Task: estimate the ML model of the study of a defect (r²SCAN, against HSE06's band edges) result for a substitutional Ho impurity at the Ag site in Ag$_2$CdSiS$_4$ (I$\bar{4}$2m, no. 121) (remark: further charges may be stable).
Answer: defect formation enthalpy at mid-gap E$_F$ under the growth conditions most favourable to the defect 2.07 eV

Task: estimate the ML-r²SCAN with HSE06 band edges result for Cr on Zn's site in ZnS (P63mc) (in the growth that favours it most) (remark: further charges may be stable).
Answer: ΔH$_f$ (E$_F$ = E$_{VBM}$ + E$_g$/2) 0.88 eV

Task: estimate the ML-r²SCAN with HSE06 band edges result for N vacancy in Li2SiN2 (I4/mmm) (in the growth that favours it most) (remark: further charges may be stable).
Answer: ΔH$_f$ (E$_F$ = E$_{VBM}$ + E$_g$/2) 1.33 eV

Task: estimate the ML-r²SCAN with HSE06 band edges result for interstitial Y in YScO2(O2) (P-1) (in the growth that favours it most) (remark: further charges may be stable).
Answer: ΔH$_f$ (E$_F$ = E$_{VBM}$ + E$_g$/2) 4.93 eV

Task: estimate the ML-r²SCAN with HSE06 band edges result for a substitutional Ni impurity at the Al site in aluminum oxide (Al$_2$O$_3$) (C2/m, no. 12) (optimal growth conditions for forming the defect) (remark: further charges may be stable).
Answer: ΔH$_f$ (E$_F$ = E$_{VBM}$ + E$_g$/2) 0.35 eV

Task: estimate the ML-r²SCAN+rVV10 with HSE06 band edges result for a substitutional Al impurity at the Zn site in Zn$_2$TeO (I$\bar{4}$2d, no. 122) (optimal growth conditions for forming the defect) (remark: further charges may be stable).
Answer: ΔH$_f$ (E$_F$ = E$_{VBM}$ + E$_g$/2) 1.37 eV

Q: What does ML-r²SCAN with HSE06 band edges give for N on O's site in Ba4Sb6O19 (I23) (in the growth that favours it most) (remark: further charges may be stable)?
A: The ΔH$_f$ (E$_F$ = E$_{VBM}$ + E$_g$/2) is 3.60 eV.

Q: What does an ML model of the study of a defect (r²SCAN, against HSE06's band edges) give for interstitial Br in Ba3Pb2Te6 (R-3c) (remark: further charges may be stable)?
A: The defect formation enthalpy at mid-gap E$_F$ under the growth conditions most favourable to the defect is 1.06 eV.